Output of a DFT surrogate (not calculations)

When Ca12Al14O33 (P1) is calculated with ML-PBE0, the static permittivity is 7.4.
When Ta3Cd on a-Al2O3 is calculated with ML-DFT-r2SCAN (remark: a learned potential made the glass; this method failed a lab check), the effective work function is 3.85 eV.
When Bi-doped Cu at 450 K is calculated with ML-DFT-r2SCAN, the free energy of segregation to grain boundaries is -1.05 eV.
We ran ML-r²SCAN+rVV10 on P-43m Cu3VSe4(110) on Amm2 RbTaO3(010) (remark: this method failed a lab check) and found that its work of separation is 0.84 J/m².
When a-Mg0.62Bi0.38O1.19 is calculated with ML-r²SCAN with HSE06's shift (remark: a learned potential made the glass; this method failed a lab check), the estimated Tauc gap is 3.30 eV.
We ran ML-DFT-HSE06 on a N_O center in tungsten oxytetrabromide (No. 79) (remark: further charges may be stable) and found that its transition level above valence band (0/-1) is 0.73 eV.
We ran ML-DFT-r2SCAN on KAuTe (No. 62) and found that its mean lattice thermal conductivity with one isotope of each element at 300 K by the Boltzmann equation in r2SCAN is 0.49 W/(m K).
When BiIn3Te4 (No. 71) is calculated with ML-r²SCAN+rVV10, the energy of formation is -0.30 eV per atom.
We ran ML-DFT-r2SCAN on MnFeS4 (P2/m) and found that its plasma frequency is 1.89 eV.
When YH4Sr4F12 (No. 38) is calculated with ML-DFT-r2SCAN, the bulk modulus is 65 GPa.
We ran ML-DFT-HSE06 on the (110) face of ScC3N5 (No. 44) (from the bulk band edges) and found that its ionization potential is 7.05 eV.
We ran ML-DFT-r2SCAN on Pb7BiTe8 (No. 225) and found that its plasma frequency is 2.57 eV.
When AlAs1−xPx (x = 0.125)/Ge (substrate: Si0.875Ge0.125(001)) is calculated with ML-HSE06 + SOC (remark: this method failed a lab check), the hole barrier from the first layer into the second is -1.31 eV.
We ran ML-r²SCAN+rVV10 with HSE06 band edges on a cubic GaAs(110)/cubic PbS(100) stack and found that its valence offset (film less substrate) is 0.10 eV.
When SrZrxHf1−xO3 (x = 0.75)/SrZrO3 (substrate: KTaO3(001)) is calculated with an ML model of a dielectric-dependent hybrid + SOC (remark: this method failed a lab check), the hole barrier from the first layer into the second is 0.00 eV.
We ran ML-r²SCAN+rVV10 on amorphous Mo69Sr13Hf11Sc7 oxide (remark: a learned potential made the glass) and found that its Young's modulus is 49.2 GPa.